However they are worded, all statements below give machine-learned estimates of the named method's results, not calculations or measurements. Some random noise has been added.

Based on surrogate HSE06, the incremental interstitial binding energy for the defect in Si made by adding a single S interstitial to a cluster of four In substituted next to a vacancy (remark: all defects neutral) is estimated at 3.9 eV.
We report the surrogate HSE06 trapping energy (energy released when the neutral cluster binds one more neutral interstitial) for silicon containing the Hf_i defect attached to a vacancy decorated with three Te on adjacent substitutional sites as 1.6 eV.
Estimated binding energy (cost of moving the two defects far apart, all species neutral) for rhombohedral LaAlO3 containing a single vanadium interstitial and the Zr_Al substitutional defect as nearest neighbours (surrogate HSE06): 0.5 eV.
System: rock salt-type NbN(001) coated with Sn(100), with H at 0.90 monolayer coverage at the boundary (remark: this method has passed no lab check, and failed one on pairs that react); functional: surrogate r2SCAN+rVV10; interfacial work of separation: 0.5 J/m2.
Next is monolayer MoTe2 containing a single F atom replacing Mo and a single Mo vacancy as nearest neighbours, where surrogate HSE06 puts the pair binding energy (neutral charge states, negative if unbound) at 1.56 eV.
Modelling the P-on-Si substitution in the interfacial region of NiAs2/Si(001) (remark: an idealized interface) with surrogate r2SCAN, one finds that the segregation energy per atom (most stable interface position minus a position inside the semiconductor) is -0.35 eV.
Result for Ru(0001) in contact with BaO-ended cubic perovskite-type BaZrO3(001) across an interface containing an amount of H equivalent to 0.24 ML (remark: this method failed a lab check: a work of adhesion's change between two substrates), surrogate r2SCAN+rVV10 level, separation energy per unit area (after relaxation, impurity kept on the side that minimizes the energy): 0.7 J/m2.
The surrogate r2SCAN+rVV10 value of the work of adhesion (energy per area to part the interface into relaxed surfaces, leaving the impurity where the energy is lower) for Ag(001) deposited over Al at 2/3 monolayer coverage on MgF2(100) (rutile structure) (remark: this method failed a lab check: a work of adhesion's change between two substrates) is 0.4 J/m².
Density functional theory with surrogate r2SCAN+rVV10 puts the relaxed separation work (lower of the values for leaving the impurity on the film or on the substrate) for the interface between TiN(001) and Ta2C(01-11) (anti-CdI2 structure) containing C at a dose of 5.7e14 cm^-2 (remark: this method has passed no lab check, and failed one on pairs that react) at 1.85 J/m2.
Next is the SnAl2V complex in Ge (remark: all defects neutral), where surrogate HSE06 puts the total cluster binding energy at 1.6 eV.
Method: surrogate HSE06; property: neutral-state binding energy; structure: bulk hexagonal BN with a vacancy left by a missing N atom sitting right next to a single Cr atom replacing B; value: 3.3 eV.
Surrogate r2SCAN interface segregation energy (lowest-energy interface site minus semiconductor bulk site) for Se substituting for Si at the interface of Ni (fcc) on SiGe(110) (remark: an idealized interface): about -1.9 eV.
In the surrogate r2SCAN description of the Cl interstitial where Mo3Ge meets Ge(110) (remark: an idealized interface), the dopant segregation energy (best interface site relative to the semiconductor interior, negative if the interface is preferred) is about -2.4 eV.
According to surrogate r2SCAN, the interfacial work of separation (both surfaces relaxed, impurity retained by the one that binds it more strongly) for a layer of Pt(111) on a substrate of La-ended La2SiO5(010) (X1 oxyorthosilicate structure) with Ti at a coverage of 0.50 ML sandwiched between them (remark: not checked against measurements) equals about 1.2 J/m2.
For the 1NN complex of Ge on the Si sublattice with Y substituting for Si in silicon, surrogate HSE06 gives the neutral-state binding energy as -0.12 eV.
Going by surrogate r2SCAN, the interface segregation energy for the Pd interstitial at the amorphous Al0.9Mg0.1O1.45/SiGe(001) interface (remark: an idealized interface; a learned potential made the glass) should be -0.62 eV.
In the case of an extra Cl atom between lattice sites at the interface of SiGe(001) with an overlayer of W (remark: an idealized interface), the dopant segregation energy (best interface site relative to the semiconductor interior, negative if the interface is preferred) from surrogate r2SCAN is -2.2 eV.
